| crystal | space group | case | method | remark | transition level above valence band (+1/0) [eV] |
|---|---|---|---|---|---|
| thallium hafnium sulfide (Tl2HfS3) | P21/m, no. 11 | S monovacancy (V_S) | ML-HSE06 | further charges may be stable | 1.07 |
| Bi3O2S3 | I4/mmm, no. 139 | substitutional F impurity at the O site (F_O) | ML-HSE06 | further charges may be stable | 0.83 |
| BiZnInS4 | Imma | Bi on In's site | ML-DD-RSH-CAM | further charges may be stable | 0.28 |
| silver cadmium aluminum selenide (AgCd2AlSe4) | I-42m, no. 121 | Cd-on-Ag antisite (Cd_Ag) | ML-r²SCAN with HSE06 band edges | further charges may be stable | 1.85 |
| GdNbSiN4 | Cc, no. 9 | Nb-on-N antisite (Nb_N) | ML-r²SCAN with HSE06 band edges | further charges may be stable | 2.45 |
| MgCdSeS | P3m1, no. 156 | substitutional Al impurity at the Cd site (Al_Cd) | ML-r²SCAN with HSE06 band edges | further charges may be stable | 2.36 |
| CdZnGe2P4 | I-4, no. 82 | substitutional In impurity at the Cd site (In_Cd) | ML-HSE06 | further charges may be stable | 1.83 |
| Rb-Sn-Bi compound RbSnBi | Pnma, no. 62 | Bi monovacancy (V_Bi) | ML-r²SCAN with HSE06 band edges | further charges may be stable | 0.66 |
| Ge8Se7S | P-1 | Sb on Ge's site | ML-r²SCAN+rVV10 with HSE06 band edges | further charges may be stable | 1.18 |
| rubidium sodium gallium nitride (Rb6Na3GaN4) | P63/mmc, no. 194 | substitutional S impurity at the N site (S_N) | ML-HSE06 | further charges may be stable | 1.39 |
| Al5Cd5Sb2P3S5 | Pnma, no. 62 | substitutional Ti impurity at the Al site (Ti_Al) | ML-r²SCAN+rVV10 with HSE06 band edges | further charges may be stable | 0.71 |
| Si | Cmcm | interstitial Li | ML-r²SCAN with HSE06 band edges | further charges may be stable | 1.03 |